## Rh₂ZnSi₂ (I4/mmm)
ML-r2SCAN results
mean linear thermal expansion at 300 K: 11 ppm/K

## NbMgN₂ (I4₁/amd)
ML-r2SCAN, quasi-harmonic to first order results
mean linear thermal expansion at 300 K by r2SCAN: 9 10⁻⁶/K

## Ni₃Rb₂Se₄ (Fddd)
ML-r2SCAN+rVV10 results
mean linear thermal expansion at 300 K: 18 ppm/K

## Hg₄Zn₂Mn₃As₃ (Immm)
ML-r2SCAN, quasi-harmonic to first order results
mean linear thermal expansion at 300 K by r2SCAN: 21 10⁻⁶/K

## SbTi3N4 (R-3m)
ML-r2SCAN, quasi-harmonic to first order results
mean linear thermal expansion at 300 K by r2SCAN: 11 10⁻⁶/K

## La₂Er₆Ni₃Ge₄Ru₉ (C2/m)
ML-r2SCAN results
mean linear thermal expansion at 300 K: 9 ppm/K

## Pt₂ErSi (Pbcm)
ML-r2SCAN, quasi-harmonic to first order results
mean linear thermal expansion at 300 K by r2SCAN: 9 10⁻⁶/K

## PtV₁₂Al₂Mn (Pbca)
ML-r2SCAN, quasi-harmonic to first order results
mean linear thermal expansion at 300 K by r2SCAN: 8 10⁻⁶/K

## BiMn₄B₂PC₂ (P3̄m1)
ML-r2SCAN results
mean linear thermal expansion at 300 K: 10 ppm/K

## CuMn₂Lu₂CaGe₆ (Cmmm)
ML-r2SCAN, quasi-harmonic to first order results
mean linear thermal expansion at 300 K by r2SCAN: 16 10⁻⁶/K

## BiGaO3 (R3c)
ML-r2SCAN+U results
mean linear thermal expansion at 300 K: 9 ppm/K

## GeSe (R3m)
ML-r2SCAN+rVV10 results
mean linear thermal expansion at 300 K: 12 ppm/K